* orthorhombic Zr2W3Si4 (#62), neutral vacant Si site, Si-rich: ML-DFT-r2SCAN defect formation enthalpy ΔH_f 1.65 eV
* tetragonal Ag2LuAlTe4 (#82): ML-r2SCAN+rVV10 ΔE_f -0.59 eV/atom
* tetragonal CaPdF4 (#119): ML-DFT-r2SCAN predicted band-gap energy 1.61 eV
* ScAs on GaN(0001): ML-DFT-r2SCAN specific interface energy γ_i 0.90 J m-2